Approximate values from a learned model for materials that may not exist (not simulated directly)

Formula; Symmetry; Functional; Result
Nb2Ni3Si; P63/mmc; ML-DFT-r2SCAN; reflectance at a wavelength of 633 nm 58.2 %
Ca3In2N4; P2_1/c, #14; ML-DFT-HSE06; birefringence magnitude 0.095
Cs3NaMg2In6; Cm, #8; ML-DFT-r2SCAN; Debye temperature 156 K
BaSnS2F; P2_1/c, #14; ML-DFT-r2SCAN; estimated band-gap energy (incl. SOC) 1.74 eV